Rough figures, taken from calculations and perturbed at random

compound  space group  system  method  remark  result
WC-type TaN  -  vacancy-mediated O diffusion on the N sublattice  approximate r²SCAN  -  (0 0 1) in-plane migration barrier 3.79 eV
β-Si3N4  P63/m  Ge on Si's site next to Si on N's site  approximate HSE  Ge_Si–Si_N(+1) can rearrange into a lower defect; the host may rearrange around Ge_Si–Si_N(+1); Ge_Si–Si_N can rearrange into a lower defect  (+1/-1) defect level above the top of the valence band 2.65 eV
4H-SiC  -  defect pair of F on the C site and P on the Si site (F_C–P_Si)  approximate HSE  -  (+2/+1) defect level above the top of the valence band 1.95 eV
zinc-blende GaAs  -  interstitial B diffusion, q = -1  approximate r²SCAN  -  E_m (3D) 1.03 eV
m-HfO2  -  defect pair of N on the O site and a missing O atom (N_O–v_O)  approximate HSE  the host may rearrange around N_O–v_O(+7); N_O–v_O(+7) may not be converged; N_O(+5) may not be converged  pairing energy (N_O⁺⁵ + v_O⁺² → (N_O–v_O)⁺⁷, positive = bound) -1.07 eV
monoclinic ZrO2  P21/c  Ga on Zr's site next to N on O's site  approximate HSE  -  (+4/+3) defect level below the bottom of the conduction band 4.5 eV
zinc-blende CdTe  -  defect pair of Na on the Cd site and a missing Te atom (Na_Cd–v_Te)  approximate HSE  -  pairing energy (neutral defects, positive = bound) 1.36 eV
rhombohedral LaAlO3  -  defect pair of a missing La atom and an interstitial H atom (v_La–H_i)  approximate HSE  the host may rearrange around v_La–H_i(+1)  pairing energy (v_La⁰ + H_i⁺¹ → (v_La–H_i)⁺¹, positive = bound) 1.37 eV
zinc-blende ZnS  -  interstitial W diffusion, q = 0  approximate HSE  The program warned of excitonic_instability at the lowest form or on the highest hop, so an electronic state may not be the lowest; At the highest saddle the closed shell isn't the lowest electronic state; If the spin changes on the way, to 4 unpaired electrons, the barrier in r2SCAN could be as low as 0.61 eV; If the spin changes on the way, to 4 unpaired electrons, the barrier in HSE06 could be as low as 0.64 eV; If the spin changes on the way, to 2 unpaired electrons, the barrier in r2SCAN in the smaller cell could be as low as 0.98 eV  E_m (3D) 1.48 eV
wurtzite ZnO  -  interstitial Fe diffusion, q = +2, unpaired electrons: 4  approximate r²SCAN  -  (0 0 1) in-plane migration barrier 0.27 eV
wurtzite GaN  P6_3mc  defect pair of Al on the Ga site and an interstitial F atom (Al_Ga–F_i)  approximate HSE  Al_Ga–F_i can rearrange into a lower defect; F_i can rearrange into a lower defect  pairing energy (Fermi level at the conduction band minimum, positive = bound) 0.27 eV
anatase TiO2  -  interstitial Cr diffusion, q = +3, unpaired electrons: 3  approximate HSE  -  E_m (3D) 1.08 eV